Formula, Space group, Theory, Magnetic energy difference ΔE = E_other − E_FM (lowest-energy other order) [meV per magnetic atom]
ZrMnPt2, "P4/mmm, #123", ML-DFT-r2SCAN, 3
Mn3Pd3Ga2, "Cmmm, #65", ML-DFT-r2SCAN, -66
B2Co, I4/mcm, ML-DFT-r2SCAN, -3
Ba4SrFeSb2O12, "P-1, #2", ML-r2SCAN+U, -2